Estimated by a model fitted to DFT

{"compound": "Ta2B(211) on top of Tm2O2S(0001)", "method": "ML-r2SCAN+rVV10", "remark": "this method failed a lab check: work of separation", "work per unit area to separate the interface into two free surfaces [J/m^2]": 2.56}
{"compound": "C2/m Sr2Ru3O10(100) on R-3m CdCl2(0001)", "method": "ML-r2SCAN+rVV10", "remark": "this method failed a lab check: work of separation", "work per unit area to separate the interface into two free surfaces [J/m^2]": 0.3}
{"compound": "Im-3m Mo(110) on I-42d CuBSe2(110)", "method": "ML-r2SCAN+rVV10", "remark": "this method failed a lab check: work of separation", "work per unit area to separate the interface into two free surfaces [J/m^2]": 2.47}
{"compound": "MgAu(110) on top of Cu3NbSe4(110)", "method": "ML-r2SCAN+rVV10", "remark": "this method failed a lab check: work of separation", "work per unit area to separate the interface into two free surfaces [J/m^2]": 0.94}
{"compound": "I4/mmm TaNi2(110) on Pm-3m TmMg(100)", "method": "ML-r2SCAN+rVV10", "work per unit area to separate the interface into two free surfaces [J/m^2]": 3.52}
{"compound": "Sn(110) on top of TiTe2(0001)", "method": "ML-r2SCAN+rVV10", "work per unit area to separate the interface into two free surfaces [J/m^2]": 0.53}
{"compound": "interface between Pb(111) and LiYF4(112)", "method": "ML-r2SCAN+rVV10", "remark": "this method failed a lab check: a work of adhesion's change between two substrates", "reversible work per unit area to separate the interface into two free surfaces [J/m^2]": 0.26}
{"compound": "P63/mmc Ta4AlC3(0001) on P63/mmc Ti2InN(0001)", "method": "ML-r2SCAN+rVV10", "work per unit area to separate the interface into two free surfaces [J/m^2]": 5.64}
{"compound": "ScB12(111) on top of NaI(110)", "method": "ML-r2SCAN+rVV10", "remark": "this method failed a lab check: work of separation", "work per unit area to separate the interface into two free surfaces [J/m^2]": 0.43}
{"compound": "Cc Cu2GeSe3(010) on Fm-3m BaSe(100)", "method": "ML-r2SCAN+rVV10", "work per unit area to separate the interface into two free surfaces [J/m^2]": 0.5}
{"compound": "P4/mbm Ta3B2(111) on I-42d CuBSe2(101)", "method": "ML-r2SCAN+rVV10", "remark": "this method failed a lab check: work of separation", "work per unit area to separate the interface into two free surfaces [J/m^2]": 2.63}
{"compound": "ScSe(100) on top of Cr5B3(001)", "method": "ML-r2SCAN+rVV10", "work per unit area to separate the interface into two free surfaces [J/m^2]": 2.85}